A fitted model's guesses for known or invented materials:

[ML-r2SCAN meta-GGA] ScPtAl (Pnma): maximum phonon frequency = 345 1/cm
[ML-r2SCAN meta-GGA] CaPd (Pm-3m): reflectivity (633 nm) = 74.2 %
[ML-r²SCAN+U] Li₂Mn₃(InO₃)₃ (P1): FM stabilisation energy against the most favourable competing order = -26 meV per magnetic atom
[ML-r2SCAN meta-GGA] La₃Rh₂PtGe₃ (P-62m): ε″ (interband, 1.5 eV) = 20.9
[ML-r2SCAN meta-GGA] Pt2TlSb3 (Pm): absorption cross section per unit volume of a small sphere in water from 400 to 700 nm = 11.7 μm²/μm³
[ML-r²SCAN+rVV10] CsNa2Y3Hg4 (P4/nmm): net magnetization = 0.001 μB per atom
[ML-r²SCAN+rVV10] La₅Sc₃Sb₈ (Cc): predicted energy gap including spin-orbit interaction = 0.00 eV
[ML-r²SCAN+U] Li₆Cu₉(AsO₄)₈ (P-1): E = 101 GPa
[ML-r2SCAN meta-GGA] ErMn2AlSn2Ge (C2/m): reflectivity (550 nm) = 54.3 %
[ML-r2SCAN meta-GGA] CoPtSi4 (C2/c): ε″ (interband, 1.25 eV) = 16.0
[ML-r2SCAN meta-GGA] Mg2N25 (R-3c): vibrational free energy at 600 K = 1 meV per atom
[ML-r²SCAN+rVV10] MgPH₁₇C₁₅ClO₈ (R3c): predicted V(∂Eg^dir/∂V) = 0.63 eV